Rough figures, taken from calculations and perturbed at random

When a nearest-neighbor pair of sulfur replacing an oxygen atom and a S_O substitution in monoclinic HfO2 is calculated with approximate HSE06 (remark: the host may rearrange around S_O–S_O(+8); S_O–S_O(+8) may not be converged; S_O(+8) may not be converged; a level of S_O–S_O may be missing), the binding energy for E_F pinned at the host's own trapped hole's level is -6.67 eV.
When Si substituting for Al and substitutional Zn on the Al site on neighbouring sites in wurtzite AlN (P63mc) is calculated with approximate HSE06 (remark: at or just beyond a band edge in HSE06), the location of ε(0/-2) above the valence band edge is 5.63 eV.
We ran approximate HSE06 on one S atom in place of a host O atom next to substitutional C on the Si site in α-quartz SiO2 (remark: C_Si–S_O can rearrange into a lower defect; the host may rearrange around C_Si–S_O(+2)) and found that its reaction energy gain for C_Si(+1) + S_O(+1) → C_Si–S_O(+2) is 1.51 eV.
When substitutional S on the Si site in the first coordination shell of Ga occupying one Si site in diamond cubic Si is calculated with approximate HSE06, the complex binding energy for total charge +1 is 1.95 eV.
We ran approximate HSE06 on a nitrogen interstitial beside titanium on the silicon site in 4H-SiC (remark: Ti_Si–N_i can rearrange into a lower defect; N_i can rearrange into a lower defect) and found that its fixed-charge binding energy (q = -1) is 1.34 eV.